{"formula": "Pnnm OsSb2(010) on R3m GeTe(11-20)", "xc": "ML-r2SCAN+rVV10 with HSE06 band edges", "valence band offset Ev(OsSb2) − Ev(GeTe) [eV]": -0.81}
{"formula": "Si(110) with a LiOH(001) overlayer", "xc": "ML-r2SCAN+rVV10 with HSE06 band edges", "valence band offset Ev(LiOH) − Ev(Si) [eV]": -1.07}